The following values are all machine-learning estimates of the named functional's results, rather than calculations or measurements. Some random noise has been added.

The entry for a pair of adjacent defects in Si comprising Li occupying one Si site and the Ta-on-Si substitution records the ML-predicted HSE06 neutral complex binding energy as about 3.3 eV.
Result for the Li-on-Ge substitution directly beside the Al_Si substitutional defect in SiGe, ordered as zinc blende (the real alloy is random), ML-predicted HSE06 level, neutral complex binding energy: 1.8 eV.
Here the pair binding strength (energy by which the neutral pair lies below its separate neutral constituents) for Ge (Fd-3m) containing Mo at a site normally held by Ge and Co at an interstitial site as nearest neighbours is given by ML-predicted HSE06 as 1.5 eV.
At the ML-predicted HSE06 level, the neutral-interstitial binding energy for the defect in Ge made by adding the Cr interstitial to the vacancy-dopant cluster Sb3V is 2.4 eV.
Based on ML-predicted HSE06, the capture energy (drop in energy on adding one neutral interstitial to the neutral cluster) for the Al_i defect trapped by the vacancy-centred Be3V cluster in germanium is estimated at 3.24 eV.
According to ML-predicted HSE06, the binding energy (neutral pair relative to its separate neutral parts, positive if bound) for one Cr atom in an interstitial position directly beside Cr at a site normally held by Ge in SiGe (F-43m) equals about 2.8 eV.
For F at a site normally held by Si paired with Ru at an interstitial site at nearest-neighbour distance in SiGe (F-43m), the pair binding strength (energy by which the neutral pair lies below its separate neutral constituents) expected from ML-predicted HSE06 is 2.55 eV.
ML-predicted HSE06 puts the pair binding energy (energy of the isolated neutral defects minus that of the neutral pair) for substitutional Cd on the Ge site and an interstitial F atom side by side in SiGe at 1.6 eV.
ML-predicted HSE06 | a single Al interstitial attached to the vacancy-dopant cluster Be3V in Si (Fd-3m) | incremental binding energy (separate cluster and interstitial minus the combined complex, all neutral) | 3.5 eV
In the ML-predicted HSE06 description of a dopant-vacancy complex of composition Zn4V in Si (Fd-3m) after capturing the Sc_i defect, the capture energy (drop in energy on adding one neutral interstitial to the neutral cluster) is 2.3 eV.
The ML-predicted HSE06 data give the binding energy for one vanadium atom in place of a host Ge atom directly beside one Ni atom in place of a host Ge atom in SiGe (F-43m) (remark: all defects neutral) as 0.91 eV.
[ML-predicted HSE06] The pair binding energy (energy of the isolated neutral defects minus that of the neutral pair) for Sc at a site normally held by Ge paired with a single Zn atom replacing Ge at nearest-neighbour distance in SiGe (F-43m) is 0.9 eV.
